Calculated results with some random noise added

HfO2, Sn atom at an interstitial site in charge state +4, polar orthorhombic | approximate r2SCAN (remark: r2SCAN's barrier changed by +0.41 eV from the smaller supercell to the larger, so it may not be converged in the cell's size) | hopping barrier for long-range diffusion (along [0 0 1]): 1.78 eV
4H-SiC, N_C-H_i pair | approximate HSE06 | E_B (neutral): 2.78 eV
WSe2, interstitial B atoms in charge state -1, bulk 2H | approximate r2SCAN | rate-limiting migration barrier (within the (0 0 1) plane): 1.73 eV
silicon, In_Si-Sb_Si pair | approximate HSE06 | binding energy with pair and constituents neutral: 1.84 eV
A-type La2O3, zirconium replacing a lanthanum atom next to an O_i interstitial | approximate HSE06 | binding energy (positive if they attract) (Zr_La(+1) + O_i(0) → Zr_La–O_i(+1)): 0.57 eV
diamond-cubic Ge, substitutional B on the Ge site in the first coordination shell of an extra H atom between lattice sites | approximate HSE06 (remark: at or just beyond a band edge in HSE06) | thermodynamic charge transition level (0/-2) from the valence band: 0.97 eV
Al2O3, interstitial Cu atom with charge +2, corundum, unpaired electrons: 1 | approximate r2SCAN | hopping barrier for long-range diffusion (in all three dimensions): 2.68 eV
α-quartz SiO2, substitutional Zr on the Si site in the first coordination shell of the O monovacancy | approximate HSE06 (remark: Zr_Si–v_O(+2) may not be converged) | (+2/0) level measured from the valence band maximum: 3.66 eV
InGaAs2 in P-4m2, P on interstitial sites in charge state +1, ordered zinc-blende | approximate r2SCAN | migration enthalpy (within the (0 0 1) plane): 0.35 eV
bulk 2H-WS2, N_S-V_S complex | approximate HSE06 (remark: N_S–v_S(-2) has its parts in two layers) | binding energy (positive if they attract) (N_S(-1) + v_S(-1) → N_S–v_S(-2)): -0.03 eV
orthorhombic Si2N2O, nearest-neighbour configuration of interstitial H and B substituting for Si | approximate HSE06 | binding energy (positive if they attract) (B_Si(-1) + H_i(+1) → B_Si–H_i(0)): 1.52 eV
rutile TiO2, Mg on Ti's site next to Nb on Ti's site | approximate HSE06 (remark: sensitive to the host's soft mode; the host may rearrange around Mg_Ti–Nb_Ti(+1)) | defect-pair binding energy for Mg_Ti(0) + Nb_Ti(+1) → Mg_Ti–Nb_Ti(+1): 0.75 eV
zinc-blende GaAs, Cu-on-Ga substitution and Zn at a site normally held by Ga side by side | approximate HSE06 | 0/-1 thermodynamic level (from VBM): -0.03 eV
cubic In2O3, extra H atom between lattice sites immediately neighbouring a single O interstitial | approximate HSE06 | binding energy (attraction positive) for H_i(+1) + O_i(0) → H_i–O_i(+1): 0.03 eV
GeO2, Sb in interstitial configuration in the +3 charge state, rutile | approximate r2SCAN | migration barrier (in all three dimensions): 3.12 eV
zinc-blende ZnSe, Li_Zn-N_Se complex | approximate HSE06 (remark: the host may rearrange around Li_Zn–N_Se(+1)) | +1/-1 thermodynamic level (from VBM): 0.09 eV
HfZrO4 in Pc, N on the O sublattice as a nearest neighbour of Sc occupying one Hf site, an ordered alloy | approximate HSE06 | energy lowering upon pairing, N_O(+3) + Sc_Hf(-1) → N_O–Sc_Hf(+2): 1.29 eV
InGaZnO4 in P2/m, Al on Ga's site next to a vacancy of Zn, an ordered alloy | approximate HSE06 (remark: the host may rearrange around Al_Ga–v_Zn(+1); a lower state of Al_Ga–v_Zn(+1) may be missing; Al_Ga–v_Zn can rearrange into a lower defect; the host may rearrange around v_Zn(+1); a lower state of v_Zn(+1) may be missing) | association energy for Al_Ga(0) + v_Zn(+1) → Al_Ga–v_Zn(+1): -0.13 eV
monoclinic Ga2O3, S on O's site next to a vacancy of Ga | approximate HSE06 (remark: S_O–v_Ga(+3) can rearrange into a lower defect; S_O–v_Ga can rearrange into a lower defect; the host may rearrange around v_Ga(-2); v_Ga can rearrange into a lower defect) | binding energy (Fermi level at mid-gap): 4.41 eV
β-Si3N4, complex of a C_N substitution and the nitrogen vacancy | approximate HSE06 | transition level above valence band (+2/0): 1.54 eV
TiN, In_Ti-V_Ti pair, rock-salt | approximate r2SCAN | migration barrier (in all three dimensions): 3.97 eV
wurtzite AlN in P63mc, N monovacancy in the first coordination shell of Li at a site normally held by Al | approximate HSE06 | (+2/+1) level measured from the valence band maximum: 0.54 eV
SiGe, ordered as zinc blende (the real alloy is random), diffusing Ta interstitials, q = 0, unpaired electrons: 1 | approximate r2SCAN (remark: If the spin changes on the way, to 3 unpaired electrons, the barrier in r2SCAN could be as low as 2.05 eV; If the spin changes on the way, to 3 unpaired electrons, the barrier in HSE06 could be as low as 2.01 eV) | long-range migration barrier (in all three dimensions): 2.04 eV
alpha-GaN, Li_Ga substitution next to oxygen at a nitrogen site | approximate HSE06 | binding energy (positive if they attract) (between neutral defects): 4.2 eV